All results below come from a machine-learned surrogate that estimates what the named method would give; none is a calculation or measurement. Some random noise has been added.

If estimated HSE06 is used for one Zn atom in an interstitial position next to an extra Pd atom between lattice sites in SiGe, ordered as zinc blende (the real alloy is random), the resulting pair binding energy (energy of the isolated neutral defects minus that of the neutral pair) is about 0.7 eV.
Density functional theory with estimated HSE06 puts the attachment energy (one extra neutral interstitial joining a neutral cluster, positive if bound) for the defect in silicon made by adding an interstitial Ta atom to the dopant-decorated vacancy B3V at 4.6 eV.
With exchange and correlation described by estimated HSE06, the trapping energy (energy released when the neutral cluster binds one more neutral interstitial) for an interstitial F atom added to the NV complex in germanium is about 1.9 eV.
The neutral-pair binding energy that estimated HSE06 assigns to Hf occupying one Ge site and one B atom in place of a host Si atom side by side in SiGe, ordered as zinc blende (the real alloy is random) is 0.9 eV.
